Estimated by a model fitted to DFT

Q: What does ML-predicted r2SCAN+rVV10 give for P63/mmc Ti3Al(10-10) on P63/mmc MoSe2(0001) (remark: this method failed a lab check: work of separation)?
A: The work of interfacial separation is 1.59 J/m².

Q: What does ML-predicted r2SCAN+rVV10 give for tetragonal Nb4N5(100) covered by TiSi2(001) (Fddd)?
A: The work of interfacial separation is 2.36 J/m².

Task: estimate the ML-predicted r2SCAN+rVV10 result for TiSi2(010) (Cmcm) covered by cubic MgPd(100).
Answer: work of interfacial separation 3.3 J/m²

Task: estimate the ML-predicted r2SCAN+rVV10 result for cubic AlAs(110) covered by cubic YPd3(111) (remark: this method failed a lab check: work of separation).
Answer: work of interfacial separation 1.85 J/m²

Task: estimate the ML-predicted r2SCAN+rVV10 result for CrB-type TaB(010) covered by cubic RhSi(100).
Answer: work of interfacial separation 4.78 J/m²

Task: estimate the ML-predicted r2SCAN+rVV10 result for Pb(001) on YAlO3(001) (orthorhombic perovskite structure) (remark: this method failed a lab check: a work of adhesion's change between two substrates).
Answer: work of separation (WoS) 0.5 J/m²

Task: estimate the ML-predicted r2SCAN+rVV10 result for NaCl-type NaH(100) covered by cubic Laves phase ScNi2(100) (remark: this method failed a lab check: work of separation).
Answer: work of interfacial separation 1.52 J/m²

Task: estimate the ML-predicted r2SCAN+rVV10 result for rhombohedral KErS2(0001) covered by tetragonal PbTiO3(100).
Answer: work of interfacial separation 0.48 J/m²

Q: What does ML-predicted r2SCAN+rVV10 give for cubic Li2AgSb(110) covered by hexagonal LaZn5(0001) (remark: this method failed a lab check: work of separation)?
A: The work of interfacial separation is 1.64 J/m².

Task: estimate the ML-predicted r2SCAN+rVV10 result for tetragonal BaO2(001) covered by monoclinic Ni3Sn4(001) (remark: this method failed a lab check: work of separation).
Answer: work of interfacial separation 1.05 J/m²

Task: estimate the ML-predicted r2SCAN+rVV10 result for L12 NbIr3(110) covered by cubic BaMoO3(110).
Answer: work of interfacial separation 2.8 J/m²

Task: estimate the ML-predicted r2SCAN+rVV10 result for hexagonal Sc2O2S(0001) covered by orthorhombic SrCO3(001).
Answer: work of interfacial separation 0.54 J/m²